Surrogate-model predictions

[surrogate r2SCAN+rVV10] Fe3C (110) on top of RbYS2 (10-14) (remark: this method failed a lab check: work of separation): work per unit area to separate the interface into two free surfaces = 1.18 J m⁻²
[surrogate r2SCAN+rVV10] Cmcm CrB(010) on Pm-3m LaSn3(100): work per unit area to separate the interface into two free surfaces = 3.22 J m⁻²